Surrogate-model predictions

bixbyite In2O3, S_{O}-V_{O}
functional: surrogate DFT-HSE06
remark: shallow levels aren't counted
transition level below conduction band (+8/+4): 2.37 eV